Learned estimates of DFT results for real and hypothetical materials (not first-principles results).

We ran ML-r2SCAN+rVV10 on BaAg2FeSe3S (space group P1) and found that its states at Fermi level is 0.15 per eV per atom. We ran ML-r2SCAN meta-GGA on tetragonal Sc4B2Au5Sn4 (space group P-42m, tetragonal) and found that its states at Fermi level is 0.28 per eV per atom.